orthorhombic Ga5As3S3 in Pmm2, no. 25 by ML-r2SCAN → max. longitudinal piezo coefficient d 3.3 pC/N
Im-3m Nb(110) on C2/c Ba2ZnO3(001) by ML-r²SCAN+rVV10 → smallest cross-interface atomic separation 2.03 Å